ML-r2SCAN+rVV10 predicts that Ba3Al2Te6 (C2/c) has an estimated minimum vertical gap between the valence and conduction bands of 2.16 eV.

ML-GW (G0W0@HSE06) gives Zn2Cu8SnHgTe9Se3 (P-62m) an estimated minimum vertical gap between the valence and conduction bands of 0.77 eV.

ML-r2SCAN+rVV10 predicts that Na2CdSnTe2Se2 (C2) has an estimated minimum vertical gap between the valence and conduction bands of 1.43 eV.

ML-r2SCAN+rVV10 gives IrOsSbTeSeS (P21) an estimated minimum vertical gap between the valence and conduction bands of 1.10 eV.